Machine-learning estimates, not calculations

- ScPt(110) on top of ScVO4(101): ML-r2SCAN+rVV10 (remark: this method failed a lab check: work of separation) interfacial work of separation 1.94 J/m^2